Approximate values from a learned model for known or invented materials (not first-principles results):

ML-r²SCAN+rVV10 with HSE06 band edges run on monolayer MoSSe (Se side down) on a cobalt disilicide (111) electrode (remark: this method failed a lab check) finished: Ec − EF at the interface = 1.41 eV
ML-r²SCAN+rVV10 with HSE06 band edges run on monolayer MoSi2N4 on a platinum(100) electrode (remark: this method failed a lab check) finished: Ec − EF at the interface = 1.31 eV
ML-r²SCAN+rVV10 with HSE06 band edges run on monolayer MoSi2N4 on NbS2 (remark: this method failed a lab check) finished: Ec − EF at the interface = 2.00 eV
ML-r²SCAN+rVV10 with HSE06 band edges run on monolayer GeS on Ta2Se (remark: this method failed a lab check) finished: Ec − EF at the interface = 0.81 eV
ML-r²SCAN+rVV10 with HSE06 band edges run on monolayer indium monoselenide on a molybdenum(111) electrode (remark: this method failed a lab check) finished: Ec − EF at the interface = 1.00 eV
ML-r²SCAN+rVV10 with HSE06 band edges run on monolayer indium monoselenide on a vanadium diselenide electrode (remark: this method failed a lab check) finished: Ec − EF at the interface = 1.05 eV
ML-r²SCAN+rVV10 with HSE06 band edges run on monolayer MoSSe (Se side down) on a tin(100) electrode (remark: this method failed a lab check) finished: Ec − EF at the interface = 0.84 eV
ML-r²SCAN+rVV10 with HSE06 band edges run on monolayer Bi2Se3 on Ru(11-20) (remark: this method failed a lab check) finished: Ec − EF at the interface = -0.45 eV
ML-r²SCAN+rVV10 with HSE06 band edges run on monolayer MoSSe (Se side down) on a Nb2CS2 electrode (remark: this method failed a lab check) finished: Ec − EF at the interface = 1.73 eV
ML-r²SCAN+rVV10 with HSE06 band edges run on monolayer zirconium trisulfide on an indium(001) electrode (remark: this method failed a lab check) finished: Ec − EF at the interface = 0.07 eV
ML-r²SCAN+rVV10 with HSE06 band edges run on monolayer indium monoselenide on a titanium(10-11) electrode (remark: this method failed a lab check) finished: Ec − EF at the interface = 0.91 eV
ML-r²SCAN+rVV10 with HSE06 band edges run on monolayer MoSi2N4 on a niobium(100) electrode (remark: this method failed a lab check) finished: Ec − EF at the interface = -0.04 eV
ML-r²SCAN+rVV10 with HSE06 band edges run on monolayer phosphorene on Ir(100) (remark: this method failed a lab check) finished: Ec − EF at the interface = 0.28 eV
ML-r²SCAN+rVV10 with HSE06 band edges run on monolayer SnO on Pd(100) (remark: this method failed a lab check) finished: Ec − EF at the interface = 2.08 eV
ML-r²SCAN+rVV10 with HSE06 band edges run on monolayer zirconium nitride chloride on an antimony(0001) electrode (remark: this method failed a lab check) finished: Ec − EF at the interface = 0.22 eV
ML-r²SCAN+rVV10 with HSE06 band edges run on monolayer indium monoselenide on a PdBi2 electrode (remark: this method failed a lab check) finished: Ec − EF at the interface = 0.08 eV